- KCu4As2 in R-3m: ML-r2SCAN+rVV10 vibrational free energy (200 K) -1 meV/atom
- Cs<sub>3</sub>HgNi<sub>2</sub>F<sub>9</sub> in No. 2: ML-r2SCAN+U shifted to the HSE06 gap Abbe number 53